Crystal & Space group & Functional & Result \\
\hline
Sc$_{11}$La$_{4}$S$_{22}$ & C2/m & ML-DFT-r2SCAN & Debye characteristic temperature 392 K \\
Ni$_{2}$Ge$_{3}$Te & Pm & ML-DFT-r2SCAN & optical dielectric constant (real part, 633 nm) 4.8 \\